Predictions of a model fitted to DFT for possibly hypothetical materials:

- HoAgSn (P-62m): ML-r²SCAN (remark: 4f levels left out) predicted E_g 0.00 eV
- CaCr3O4 (Pm-3n): ML-r²SCAN+U predicted E_g 1.16 eV
- Y2NbAlC2 (P6_3/mmc): ML-revTPSS predicted E_g 0.00 eV
- ScGa8Cu7Pd2 (Pmmm): ML-r²SCAN predicted E_g 0.00 eV